compound & symmetry & case & theory & remark & result \\
\hline
VPd3 on GaP(001) & - & - & ML-DFT (r2SCAN) & - & interface energy 0.28 J/m² \\
Cd in Al at 550 K & - & - & ML-DFT (r2SCAN) & - & free energy of segregation to grain boundaries -0.38 eV \\
(001)-oriented Sm2US5 surface & Pnma & from the bulk band edges & ML-hybrid DFT (HSE06) & 4f levels left out & ionization potential 6.01 eV \\
AlC3NH8Br2 & P-1 & - & ML-hybrid DFT (HSE06) & - & predicted band gap 6.02 eV \\
Y2Pt3Ge5 & Ibam & Ge and Pt on each other's sites, charge: 0 & ML-DFT (r2SCAN) & - & energy to exchange two nearby atoms 1.10 eV \\
glassy Si0.65B0.22Zr0.13O0.95N0.63 & - & - & ML-DFT (r2SCAN) & a learned potential made the glass & static dielectric constant 6.94 \\
Ca12Si3BP8 & P42/mmc & - & ML-DFT (r2SCAN) & - & resistivity at 300 K 116 μΩ cm \\
KPd3Sn3 & Pmmn & (121) surface & ML-DFT (r2SCAN) & - & surface energy 0.64 J/m² \\
TlPb2LaSe4 & P2/m & - & ML-r2SCAN+rVV10 & - & shear modulus 23.7 GPa \\
MnGe2Se4 & Ama2 & Br on Se's site, in the growth that favours it most & ML-r2SCAN with HSE06 band edges & further charges may be stable & formation energy with Fermi level in mid gap 0.93 eV \\
(112)-oriented AlZn3 surface & I4/mmm & - & ML-DFT (r2SCAN) & - & adsorption energy of OH by r2SCAN -0.79 eV \\
Pd5PtSn2 & Pbam & - & ML-DFT (r2SCAN) & - & shear modulus 61 GPa \\